ML-r2SCAN gives a-Hf$_{0.51}$Si$_{0.49}$O$_{0.8}$N$_{0.8}$ (remark: a learned potential made the glass) a dielectric constant κ (static) of 14.6. ML-r2SCAN predicts that amorphous 71.4SiO$_{2}$–20.5ZrO$_{2}$–8.1Al$_{2}$O$_{3}$ (mol%) (remark: a learned potential made the glass) has a dielectric constant κ (static) of 6.07. ML-r2SCAN gives amorphous 65In$_{2}$O$_{3}$–24Ga$_{2}$O$_{3}$–11Al$_{2}$O$_{3}$ (mol%) (remark: a learned potential made the glass) a dielectric constant κ (static) of 14.3. ML-r2SCAN predicts that amorphous Al52C23H25 at 1.916 g/cm³ (remark: a learned potential made the glass) has a dielectric constant κ (static) of 10.2.